Estimated by a model fitted to DFT

Compound & Method & Remark & Result \\
\hline
Pt₃Sn(111) on a ZrC(110) substrate & surrogate r2SCAN+rVV10 & this method has passed no lab check, and failed one on pairs that react & work of separation (WoS) 3.9 J/m² \\
VTc(100) [Pm3̄m]/MgSc₂S₄(100) [Fd3̄m] junction & surrogate r2SCAN+rVV10 & this method failed a lab check: work of separation & work of interfacial separation 1.9 J/m² \\
MoO₂(100) [P4₂/mnm]/NaH(100) [Fm3̄m] junction & surrogate r2SCAN+rVV10 & this method failed a lab check: work of separation & work of interfacial separation 0.7 J/m² \\
Ti₅Al₂C₃(0001) [R3̄m]/Rb₂S₃(010) [Cmc2₁] junction & surrogate r2SCAN+rVV10 & this method failed a lab check: work of separation & work of interfacial separation 3.6 J/m² \\
Pd₇Se₂(101̄) [P2₁/c]/Zr₃Si(100) [P4₂/n] junction & surrogate r2SCAN+rVV10 & - & work of interfacial separation 4.3 J/m² \\
NbSi₂(0001) [P6₂22]/Cu₂SnTe₃(010) [Imm2] junction & surrogate r2SCAN+rVV10 & - & work of interfacial separation 1.5 J/m² \\
Ti₅Si₃(101̄0) [P6₃/mcm]/K₂S₃(100) [Cmc2₁] junction & surrogate r2SCAN+rVV10 & this method failed a lab check: work of separation & work of interfacial separation 3 J/m² \\
InP(110) [F4̄3m]/Nd₂O₂Te(103) [I4/mmm] junction & surrogate r2SCAN+rVV10 & - & work of interfacial separation 0.7 J/m² \\